| Formula | Space group | Case | Functional | Electron affinity χ [eV] |
|---|---|---|---|---|
| Bi4(P2Se6)3 | P-1, #2 | (-111) facet, from the bulk band edges | ML-HSE06 | 4.09 |
| RaO2 | Pnma, #62 | (010) facet, from the bulk band edges | ML-r2SCAN | 0.84 |
| Hf7TiO16 | P-1 | (01-1) surface, from the bulk band edges | ML-r2SCAN | 3.51 |
| anti-bixbyite Mg3P2 | - | (111) facet, from the bulk band edges | ML-HSE06 | 2.38 |
| SrCu2GeSe4 | I-42m, #121 | (110) facet, from the bulk band edges | ML-r2SCAN | 4.03 |
| BaZnAs2O7 | P-1, #2 | (001) facet, from the bulk band edges | ML-HSE06 | 2.31 |
| BaCaF4 | Cmc2_1, #36 | (110) facet, from the bulk band edges | ML-r2SCAN | -0.13 |
| La2ZnO4 | Cmce | (001) surface, from the bulk band edges | ML-r2SCAN+U | 2.37 |